Estimates, from a fitted model

# ML-estimated volume per atom [Å³/atom]; ML-estimated thermal conductivity [W/(m K)]; ML-estimated characteristic Debye temperature [K]; ML-estimated enthalpy of formation from the elements [eV atom⁻¹]
BaV(IO₄)F₂: 15.96 1.10 249 -2.41
Sr₂LaVCu₂O₈: 12.73 2.45 426 -2.57
V2PdS6: 17.66 12.6 286 -0.75
C2/c NaSrGe2O6: 13.86 2.59 414 -2.36
CaI3O9: 15.12 1.29 247 -0.90
Ba3Al3NbSi2O14: 13.93 2.04 472 -3.33
K₂H₄ReO₆: 13.29 1.33 249 -1.52
SrNd₂B₂: 25.6 8.3 217 -0.29
P21/m Eu2Mo3H2S2O17: 12.91 2.59 316 -2.10
K2Gd2BiTeCl9: 28.8 0.51 177 -2.00
TeH₈C₄Br₄S₂: 16.99 1.40 161 -0.09
Cu₂Si₂Pb₇Se₄O₂₆: 14.58 1.52 265 -1.38
La₂P₂AuO: 20.7 1.62 277 -1.86
P₀.₀₉Nb₂.₉₁AgO₈: 11.43 1.99 394 -2.52
BaAg₄Sb₂: 24.3 4.65 165 -0.34
EuAsC: 22.9 4.27 207 -0.48
RbSbTeO₆: 15.03 4.11 360 -1.58
Sm₃Ge₂Ru₁.₉Co₀.₁ (No. 57): 21.2 2.10 256 -0.75
KCl₀.₀₈Br₀.₉₂: 35.6 2.64 173 -2.05
Mn₃AsRh: 14.33 8.6 342 -0.32
LiCoBP₂O₁₁: 12.30 3.11 444 -1.99
La₂CdO₄: 16.20 2.38 344 -3.02
Tb₇Co₄Ge₁₃ (No. 83): 18.82 4.96 320 -0.71
Te₄ReHSi₄: 24.7 2.28 188 -0.12